{"compound": "orthorhombic YAu2Ga intermetallic", "space_group": "Cmcm, orthorhombic", "method": "ML-r²SCAN", "compression modulus [GPa]": 108}
{"compound": "largely disordered ReW/amorphous HfO2 interface", "method": "ML-r²SCAN", "remark": "a learned potential made the glass; this method failed a lab check", "Φm,eff [eV]": 4.14}
{"compound": "trigonal nickel oxide (Ni2O)", "space_group": "P-3m1, trigonal", "system": "diffusion of interstitial oxygen, path: the easiest", "method": "ML-r2SCAN on a learned potential's paths", "migration barrier [eV]": 1.20}
{"compound": "a-Zr66Co22Ti12", "method": "ML-r²SCAN", "remark": "a learned potential made the glass", "energy of formation [eV/atom]": -0.01}